Estimates only: a machine-learned model predicted what each named method would give, and no value below is a calculation or measurement. Some random noise has been added.

This section concerns a defect pair of aluminum-site tungsten and aluminum-site cadmium in wurtzite AlN, whose E_bind (positive = bound) for neutral pair from neutral constituents in surrogate HSE06 hybrid DFT is 1.9 eV.
Here the association energy for neutral pair from neutral constituents (energy released on pairing) for the N-As pair (N_i–As_B) in h-BN is given by surrogate HSE06 hybrid DFT as 3.0 eV.
We report the surrogate HSE06 hybrid DFT binding energy E_b (neutral defects, > 0 is attractive) for a complex of an As-for-S substitution and a B-for-W substitution in tungstenite (WS2) (P63/mmc) as about 0.76 eV.
Surrogate HSE06 hybrid DFT | Ba on B's site next to interstitial Ag in h-BN (P63/mmc) | E_b for neutral pair from neutral constituents (positive means attraction) | about 5.1 eV
Q: What is the surrogate HSE06 hybrid DFT pair binding energy (neutral defects, positive means attraction) for a vacancy of N next to interstitial Au in wurtzite GaN (P63mc)? A: about 5.69 eV.
The surrogate HSE06 hybrid DFT prediction for the pair dissociation energy (energy needed to split the neutral pair into isolated neutral defects) of a single Li adatom directly beside the V_Te defect in monolayer MoTe2 is about 1.4 eV.
The surrogate HSE06 hybrid DFT number for the binding energy of the complex (positive = bound) for neutral defects of H on Te's site next to interstitial O in zinc-blende CdTe (F-43m) is 2.6 eV.
For the (Nb_Ga + Ag_i) complex in 3C-GaP, the pair binding energy (isolated defects minus complex) for neutral defects at the surrogate HSE06 hybrid DFT level of theory is 1.1 eV.
System: the Ni-H pair (Ni_i–H_O) in Cu2O (Pn-3m); functional: surrogate HSE06 hybrid DFT; binding energy of the complex (neutral defects, positive = bound): 1.5 eV.
The complex binding energy for neutral pair from neutral constituents (positive = bound) for a complex of cobalt at an interstitial site and chlorine at an interstitial site (Co_i–Cl_i) in GaSb, according to surrogate HSE06 hybrid DFT, is about 0.2 eV.
For substitutional Sb on the Si site complexed with Sc at an interstitial site (Sb_Si–Sc_i) in 3C-SiC, the surrogate HSE06 hybrid DFT association energy (isolated defects minus complex) for neutral pair from neutral constituents is 0.3 eV.
For a bromine-on-oxygen substitution next to an arsenic-on-oxygen substitution in wurtzite beryllium monoxide, the Eb (positive if bound) for neutral defects at the surrogate HSE06 hybrid DFT level of theory is 5.2 eV.
Question: For a bromine–nitrogen defect pair (Br_O–N_O) in hexagonal lanthana (P-3m1), what is the binding energy Eb (energy released on pairing) for neutral pair from neutral constituents in surrogate HSE06 hybrid DFT? Answer: about 3.2 eV.
When the P–Re complex (P_O–Re_La) in hexagonal La2O3 (#164) is treated with surrogate HSE06 hybrid DFT, the pair binding energy (neutral defects, > 0 is attractive) is about 2.0 eV.
Using surrogate HSE06 hybrid DFT, we find that the binding energy (positive means attraction) for neutral pair from neutral constituents for the (V$_{\mathrm{O}}$ + B$_{\mathrm{Sc}}$) complex in cubic scandium sesquioxide is 1.16 eV.
In the surrogate HSE06 hybrid DFT description of Al on Zn's site next to As on Zn's site in zinc-blende ZnSe (F-43m), the complex binding energy (neutral pair from neutral constituents, positive means attraction) is 1.22 eV.
